formula	symmetry	functional	result
Rh2Zr2Sc	Cmcm	ML-r2SCAN	smallest principal Drude plasma energy ħω_p 2.6 eV
BaGeBiRuO8	Cc	ML-r2SCAN shifted to the HSE06 gap	ideal solar cell efficiency for a 0.5 μm thick absorber with direct absorption only 20 %
MgPt3	Fm-3m	ML-r2SCAN	absorption cross section per particle volume (C_abs/V) for a small sphere immersed in water, 700 to 1350 nm 3.5 μm²/μm³
Sc2Fe3In	C2/m	ML-r2SCAN	current spin polarisation P 47 %
RhMg27Y8La	P1	ML-r2SCAN	reflectivity at 633 nm 68 %
BaY2MnHPO2F2	P63mc	ML-r2SCAN	μ_0M_s 0.00 T
NbLaCoS3	P2_1/m	ML-r2SCAN	interband ε_2 at 0.5 eV 11
SrXe5F22As2	Fmmm	ML-r2SCAN + SOC	conduction-band spin-splitting coefficient α 0.000 eV Å